Surrogate-model predictions

LaZn(110) (Pm3̄m)/Pt₃Ge₂(100) (Pnma) interface by ML-estimated r²SCAN+rVV10 → work of separation 3.44 J/m^2